Estimates only: a machine-learned model predicted what each named method would give, and no value below is a calculation or measurement. Some random noise has been added.

With ML-HSE06, the neutral-pair binding energy (positive when the pair is more stable than its separate neutral parts) for the V_Se defect in zinc-blende ZnSe after capturing an extra Co atom between lattice sites is 2.1 eV.
What does ML-r2SCAN+rVV10 give for the film-substrate work of separation (including relaxation, with the impurity remaining on the surface where it is more stable) of Pd2Si(11-21) (Fe2P structure) coated with Ag(111), with an amount of Si equivalent to 1/2 ML at the boundary (remark: this method has passed no lab check, and failed one on pairs that react)? 1.69 J/m2.
In the case of GeO2(100) (rutile structure) covered first with 7.9e14 atoms/cm² of Cl and then with Au(001) (remark: not checked against measurements), the relaxed separation work from ML-r2SCAN is 0.1 J/m².
We consider a layer of Pt(111) on a substrate of Li2SiO3(100) (lithium metasilicate structure) with 5.0 atoms/nm² of C sandwiched between them (remark: not checked against measurements), for which the ML-r2SCAN impurity-modified work of separation is 0.5 J/m².
Based on ML-r2SCAN, the segregation energy for the Pt interstitial in the interfacial region of Y2Au/Si(110) (remark: an idealized interface) is estimated at -2.5 eV.
Checked the ML-r2SCAN interface segregation energy (referenced to the dopant inside the semiconductor, negative if the best interface site attracts it) for one C atom in place of a host Si atom at the interface of Zn on Si(111) (remark: an idealized interface) and got -0.3 eV.
Note that the ML-HSE06 sequential binding energy (energy with which the preformed neutral cluster holds one further neutral interstitial) for the PV cluster in germanium after capturing the N interstitial is 3.10 eV.
For the amorphous Al2Mg2O5/Si(001) interface with a substitutional B atom (remark: an idealized interface; a learned potential made the glass), the interfacial segregation energy at the ML-r2SCAN level of theory is -0.8 eV.
Here the defect-pair binding energy (all species neutral, positive for attraction) for the 1NN complex of N substituting for Ge with the Al-on-Si substitution in SiGe, ordered as zinc blende (the real alloy is random) is given by ML-HSE06 as about 1.93 eV.
For the first-neighbour pair formed by the Sb_O substitutional defect and an interstitial B atom in anatase TiO2, the pair binding strength (energy by which the neutral pair lies below its separate neutral constituents) at the ML-HSE06 level of theory is 1.2 eV.
For reference, the ML-r2SCAN work of adhesion (energy per area to part the interface into relaxed surfaces, leaving the impurity where the energy is lower) for a layer of Pt(001) on a substrate of delafossite-type PdCoO2(01-12) with 4.4 Cr atoms per square nanometre sandwiched between them (remark: not checked against measurements) is about 2.0 J/m2.
For Ag(001) on tungsten carbide-type TaN(10-10) with a sheet density of 4.3e14 H atoms per cm² where the two meet (remark: this method has passed no lab check, and failed one on pairs that react), the relaxed work of adhesion at the ML-r2SCAN+rVV10 level of theory is 0.8 J/m2.
Property: pair binding energy; system: substitutional Hf and the Mn_Ge substitutional defect in adjacent positions in the Ge (Fd-3m) lattice (remark: all defects neutral); ML-HSE06 value: about 1.3 eV.
